Output of a DFT surrogate for known or invented materials (not calculations)

compound & symmetry & functional & bulk modulus [GPa] \\
\hline
Ho$_{3}$Pt$_{6}$Rh$_{2}$ & C2, #5 & ML-r2SCAN & 179 \\